Values estimated by a neural network for materials that may not exist

[ML-r2SCAN meta-GGA] Sc-Ti-Ga-Cu compound Sc6Ti2Ga7Cu9 (C2): average linear thermal expansion coefficient at 300 K = 12.1 ppm/°C
[ML-HSE06 hybrid DFT] Mg2Rb2GeTe3 (P21): predicted VBM–CBM gap = 1.74 eV
[ML-r2SCAN meta-GGA] Ba3Pd20P6 (barium palladium phosphide) (Fm-3m): average linear thermal expansion coefficient at 300 K = 15.5 ppm/°C
[ML-HSE06 hybrid DFT] Li7VN4 (lithium nitridovanadate) (P4_2/nmc): predicted VBM–CBM gap = 3.46 eV
[ML-r2SCAN+rVV10] Cs2PdH4 (P42/mnm), (111) surface: E_surf = 0.25 J m⁻²
[ML-r2SCAN+rVV10 with HSE06 band edges] Au(111) contact to single-layer MoTe2 (remark: this method failed a lab check): Schottky barrier to the conduction band = 0.62 eV
[ML-r2SCAN+rVV10] K2S2 (potassium disulfide) (P-62m), (11-22) facet: E_surf = 0.40 J m⁻²
[ML-r2SCAN meta-GGA] V6Ga4C8Sb (P2/m): bulk modulus B0 = 143 GPa
[ML-r2SCAN+rVV10] C13H9BrN2 (P-1): CBM effective mass = 5.5 mₑ
[ML-r2SCAN+rVV10 with HSE06 band edges] HfTe2 contact to single-layer ZrNCl (remark: this method failed a lab check): Schottky barrier to the conduction band = 0.32 eV
[ML-DD-RSH-CAM] Cu2ZnSiS4 (I-42m), V on Zn's site (remark: further charges may be stable): (0/+) donor level above the valence band = 0.92 eV
[ML-PBEsol + spin-orbit coupling] Sc3Pd5Ag (P63/mcm): electrical resistivity at 300 K = 22.1 uOhm cm
[ML-r2SCAN meta-GGA] (10-14) Cd3SnP2Se2 surface (R-3), from the bulk band edges: IP = 5.59 eV
[ML-r2SCAN meta-GGA] YLu7S10 (yttrium lutetium sulfide) (P-62c): electrical resistivity at 300 K = 45.7 uOhm cm
[ML-r2SCAN meta-GGA] Ba4Ti2Cu4IrO14 (R3): G = 52 GPa
[ML-r2SCAN+U] Sr3Fe2W2O12 (strontium iron tungsten oxide) (R3m): mh* = 2.26 mₑ